ML-r2SCAN+rVV10 shifted to the HSE06 gap gives K16MgCd3Sb4AsP3 [R3m] an optical birefringence at 589 nm of 0.85.
ML-r2SCAN+rVV10 gives Ba8Pd3Sb [R-3m] an ε_2^inter(5 eV) of 3.40.
ML-r2SCAN predicts that As4Ag4Au [Cm] has an opaque-surface solar absorptance α_sol of 48.1 %.
ML-r2SCAN gives Cu72Si23Bi [P-6m2] a cohesion energy of 4.13 eV/atom.